Estimates, from a fitted model

# ML-estimated volume per atom [Å³]; ML-estimated hardness [GPa]; ML-estimated polycrystalline shear modulus [GPa]; ML-estimated Debye temperature [K]; ML-estimated enthalpy of formation [eV/atom]
Mg2Sb2Se5: 26, 1.16, 18.7, 214, -0.76
H5CuSeC6N4O2: 11.9, 2.16, 8.4, 261, -0.09
Cs2Ge8O17: 14.2, 7.0, 44.6, 409, -2.00
Na2Hg7P8F6: 19.4, 2.39, 19.0, 191, -0.93
KTeHSe2O8: 14.8, 2.28, 16.9, 264, -1.19
CuTe3I: 32, 1.41, 12.4, 151, -0.12
tetragonal silver mercury indium telluride (AgHg2InTe4) (I-42m, no. 121): 33, 0.69, 14.6, 146, -0.23
K10Li3Co2As3S16: 25, 1.63, 11.0, 233, -1.04